Approximate values: calculated results with some random noise added.

For the oxygen-carbon pair (O_i–C_Si) in beta-Si3N4 (P63/m, #176) (remark: C_Si–O_i(+2) can rearrange into a lower defect; C_Si–O_i(0) can rearrange into a lower defect; C_Si–O_i can rearrange into a lower defect; the host may rearrange around C_Si–O_i(+2)), we find the approximate r2SCAN transition level (0/2+) above Ev to be about -0.14 eV.
The short answer is that the approximate r2SCAN transition level (−/+) above Ev for the vacancy-chlorine pair (v_Te–Cl_Te) in zinc-blende CdTe (remark: the host may rearrange around Cl_Te–v_Te(+1); the host may rearrange around Cl_Te–v_Te(-1)) is about 1.4 eV.
At the approximate PBE0 level, the acceptor level (−/0) above Ev for the strontium-lanthanum pair (Sr_Hf–La_Zr) in ZrHfO4 (Pc, #7, chemically ordered alloy) is about 0.6 eV.
For the triple acceptor level (3−/2−) above Ev for Si vacancy in 4H-SiC (P63mc) (remark: v_Si can rearrange into a lower defect), the approximate HSE06 value is about 2.42 eV.
Method: approximate HSE06; property: double donor level (+/2+) above Ev; structure: As on Ga's site in zinc-blende GaAs (F-43m); value: 0.38 eV.
The approximate r2SCAN result for the donor level (0/+) above Ev of the hydrogen-silver pair (H_i–Ag_Zn) in sphalerite (ZnS) is about -0.15 eV.
For reference, the approximate HSE06 double acceptor level (2−/−) above Ev for the lithium-vacancy pair (Li_i–v_Ge) in diamond-cubic Ge (remark: the atom fills the vacancy) is about 0.00 eV.
With approximate PBE0, the acceptor level (−/0) above Ev for the yttrium-calcium pair (Y_Al–Ca_Al) in wurtzite AlN (P63mc, #186) is 1.55 eV.
For the vacancy-boron pair (v_Al–B_Al) in wurtzite AlN (P63mc, #186) (remark: B_Al–v_Al can rearrange into a lower defect), we find the approximate PBE0 acceptor level (−/0) above Ev to be about 2.3 eV.
When W on In's site next to interstitial O in InGaZnO4 (P2/m, an ordered alloy) (remark: the host may rearrange around W_In–O_i(0)) is treated with approximate PBE0, the donor level (0/+) above Ev is about 3.53 eV.
System: Si on Al's site next to a vacancy of N in wurtzite AlN (P63mc); functional: approximate r2SCAN; double donor level (+/2+) above Ev: about 2.68 eV.
Using approximate r2SCAN, we find that the acceptor level (−/0) above Ev for the tellurium-copper pair (Te_As–Cu_Ga) in zinc-blende GaAs is -0.33 eV.
If you need the transition level (+/3+) above Ev for Ti on Ga's site next to a vacancy of O in β-Ga2O3 (C2/m), approximate r2SCAN gives about 1.48 eV.
Note that the approximate r2SCAN transition level (3+/4+) above Ev for the carbon-carbon pair (C_O–C_Al) in alpha-Al2O3 (R-3c, #167) (remark: the host may rearrange around C_Al–C_O(+4); a level of C_Al–C_O may be missing) is 0.51 eV.
Based on approximate r2SCAN, the transition level (3−/−) above Ev for the vacancy-vacancy pair (v_Zn–v_Zn) in ZnGaInO4 (P2/m, #10, chemically ordered alloy) (remark: v_Zn–v_Zn can rearrange into a lower defect) is estimated at about 0.96 eV.
The double donor level (+/2+) above Ev for the lanthanum-aluminum pair (La_Zr–Al_Si) in zircon (ZrSiO4) (remark: Al_Si–La_Zr(+2) can rearrange into a lower defect; the host may rearrange around Al_Si–La_Zr(+2); the host may rearrange around Al_Si–La_Zr(+1)), according to approximate PBE0, is about 0.25 eV.
In the case of the sulfur-arsenic pair (S_C–As_Si) in 4H-SiC, the double donor level (+/2+) above Ev from approximate HSE06 is about 1.26 eV.
